## Fe2 O12 Sn3 Sr3 (P21/m)
ML-r2SCAN results
ΔHf: -2.3 eV per atom

## Al2 Dy3 N3 Se3 (P-1)
ML-HSE06 results
ΔHf: -1.7 eV per atom

## Ge1 Ni3 Ru2 (P63/mmc)
ML-r2SCAN results
ΔHf: 0.0 eV per atom

## Ba3Zn3(TeO6)(AsO4)2 (P321)
ML-r2SCAN results
ΔHf: -2.1 eV per atom